Properties predicted by machine learning for known or invented materials.

Re2W3B4C3(11-20) surface in R3m by ML-PBEsol => WF 4.85 eV
Sc5GeAs4 in I4/m, (310) surface by ML-r2SCAN+rVV10 => WF 4.64 eV